Estimates, from a fitted model

For each compound: ML-estimated band gap [electronvolts]; ML-estimated highest phonon frequency ω_max [cm⁻¹]
Ba6GeCu9O13, 2.4 730
TiIn4Te3.2Se0.8O4, 0.58 610
ordered NiSe0.5S0.5, 0.03 320
NaOs0.75W0.25O3, 0.38 810
CsTbTe4, 0.9 190
tetragonal Cu2ZnSn0.11Ge0.89S4 (space group I-4, tetragonal), 2.1 380
Cd2CsTlS4, 2.3 340
Sr0.7Ca0.3Te, 3.5 170
Pd0.9Pt0.1Se2, 0.55 260
CsPrZnS3, 3.2 340
CrBi3Ge2Te5Se3, 0.26 220
KAgZnS2, 2.8 330
LiBiSCl2O4, 3.8 1100
Li2EuSiS4, 2.7 520
Ge0.82Sn0.18S, 1.5 330
Pd0.5Sn0.5Br2, 2.1 250